Estimates, from a fitted model

Columns: ML-estimated Debye temperature [K]; ML-estimated enthalpy of formation [eV/atom]
C6GeLiMnTi | 480 0.03
Ba2Ge3Pd | 220 -0.71
Sn0.98Cu0.02O2 | 550 -2.0
LaAg0.32Cu0.08S2 | 280 -1.9
Cl3CuLa4O15Te5 (C2) | 280 -2.2
Tb0.17Yb0.83RhAl5 | 420 -0.61
BiPRuO | 210 -0.9
Au13Ga | 150 0.00
Co0.82Eu0.18 | 300 -0.05
Eu2Mg2Bi3 | 170 -0.8
EuCd9Fe2P8 | 250 -0.38
BaCo2Sb2 | 250 -0.47
LaSr0.22Ba0.78NiO4 | 360 -2.7
Ir2MnSi2 | 310 -0.59
As2Pt2S | 230 -0.42
Al4MnSn2Sr | 300 -0.29
Au7Li6Sn16 (Fm-3m) | 170 -0.28
Ni0.17Fe0.83 | 420 -0.01
As2NiSb | 280 -0.20
AlAu2Nb | 180 -0.34
Li2Ni3Si | 430 -0.38
PPdSm | 290 -1.4
Ce3Ga0.75Pt0.25 (Pm-3m) | 170 -0.47
Ba0.92Ni4Sn4.4Sb7.6 | 260 -0.30